Surrogate-model predictions

## HfO2 (Pca21), F on O's site next to Re on Hf's site
ML-hybrid DFT (HSE06) results
remark: shallow levels aren't counted
trap level Et − Ev (+4/+3): 1.97 eV